Machine-learning estimates, not calculations

We ran ML-r2SCAN+rVV10 on Pm-3m TbHg(110) on I-43d Sc4C3(110) (remark: this method failed a lab check: work of separation) and found that its work of separation is 2.5 J/m².
We ran ML-r2SCAN+rVV10 on SnF4(001) covered by CoPt(001) (remark: this method failed a lab check: work of separation) and found that its work of separation is 1 J/m².
We ran ML-r2SCAN+rVV10 on cubic ZnS(110) covered by Sr3SnO(110) (remark: this method failed a lab check: work of separation) and found that its work of separation is 1.1 J/m².
When R-3 MgPSe3(0001) on Fm-3m SnF3(111) is calculated with ML-r2SCAN+rVV10, the work of separation is 0.2 J/m².
We ran ML-r2SCAN+rVV10 on SrIn2P2(10-10) covered by RbLuSe2(10-14) and found that its work of separation is 0.5 J/m².
When ZnAl2O4(100) covered by HoMg(100) is calculated with ML-r2SCAN+rVV10 (remark: this method failed a lab check: work of separation), the work of separation is 3.9 J/m².
When Fm-3m HoTe(100) on P-3m1 TiSe2(0001) is calculated with ML-r2SCAN+rVV10, the work of separation is 0.9 J/m².
We ran ML-r2SCAN+rVV10 on NiMnSb(100) covered by Zr2Si(101) and found that its work of separation is 3.5 J/m².
We ran ML-r2SCAN+rVV10 on BP(110) covered by KPrTe2(10-14) and found that its work of separation is 0.8 J/m².
When TbNiSb(100) covered by TiAl(001) is calculated with ML-r2SCAN+rVV10 (remark: this method failed a lab check: work of separation), the work of separation is 3.3 J/m².
We ran ML-r2SCAN+rVV10 on BP(110) covered by NdGaO3(001) and found that its work of separation is 2.2 J/m².
We ran ML-r2SCAN+rVV10 on BaAu2O4(112) covered by CaF2(110) and found that its work of separation is 0.9 J/m².
When a film of Ca(001) on CaF2(110) (fluorite structure) is calculated with ML-r2SCAN+rVV10 (remark: this method failed a lab check: a work of adhesion's change between two substrates), the work of separation is 0.6 J/m².
We ran ML-r2SCAN+rVV10 on TiN(001) on GaN(11−20) (wurtzite structure) (remark: this method failed its lab check) and found that its work of separation is 1.2 J/m².
When P-6m2 MoP(10-10) on P63/mmc Ti2GaC(10-10) is calculated with ML-r2SCAN+rVV10, the work of separation is 2.2 J/m².
When TmIn3(100) covered by RuAl(100) is calculated with ML-r2SCAN+rVV10, the work of separation is 4.2 J/m².
We ran ML-r2SCAN+rVV10 on Sr3GaN3(0001) covered by AgScSe2(0001) and found that its work of separation is 1.5 J/m².
We ran ML-r2SCAN+rVV10 on a film of Ir(001) on GaN(10−10) (wurtzite structure) (remark: this method failed its lab check) and found that its work of separation is 3 J/m².
When Zr5Te4(110) covered by CuAl(10-1) is calculated with ML-r2SCAN+rVV10, the work of separation is 1.3 J/m².
When RuAl2(111) covered by MoGe2(001) is calculated with ML-r2SCAN+rVV10 (remark: this method failed a lab check: work of separation), the work of separation is 3 J/m².
When Ar(100) covered by Pt(111) is calculated with ML-r2SCAN+rVV10 (remark: this method failed a lab check: work of separation), the work of separation is 0.2 J/m².
We ran ML-r2SCAN+rVV10 on TlBiTe2(0001) covered by RuAl2(001) and found that its work of separation is 0.9 J/m².
When Cmc21 BaZnF4(010) on Fm-3m MgO(100) is calculated with ML-r2SCAN+rVV10, the work of separation is 0.4 J/m².
We ran ML-r2SCAN+rVV10 on InSe(0001) [P6_3/mmc] covered by GdTaO4(010) and found that its work of separation is 0.3 J/m².
We ran ML-r2SCAN+rVV10 on Fm-3m Ag(100) on Pnma LaAsTe(100) (remark: this method failed a lab check: work of separation) and found that its work of separation is 0.8 J/m².
When HfN(100) covered by ScSb(100) is calculated with ML-r2SCAN+rVV10, the work of separation is 1.4 J/m².
When ScAuSn(100) covered by Sc3InN(110) is calculated with ML-r2SCAN+rVV10 (remark: this method failed a lab check: work of separation), the work of separation is 2.2 J/m².
When Ti2AlN(0001) covered by V3Sn(111) is calculated with ML-r2SCAN+rVV10, the work of separation is 4.2 J/m².
When NiAl(110) on LaScO3(001) (orthorhombic perovskite structure) is calculated with ML-r2SCAN+rVV10 (remark: this method failed a lab check: a work of adhesion's change between two substrates), the work of separation is 1.5 J/m².
We ran ML-r2SCAN+rVV10 on cubic GeTe(111) covered by Y5Si3(0001) (remark: this method failed a lab check: work of separation) and found that its work of separation is 2.4 J/m².
We ran ML-r2SCAN+rVV10 on CuAl2(101) covered by Hf2Te(001) and found that its work of separation is 1.3 J/m².
We ran ML-r2SCAN+rVV10 on Ibam Ba2ZnBi2(010) on R-3m BaTiF6(10-10) and found that its work of separation is 0.4 J/m².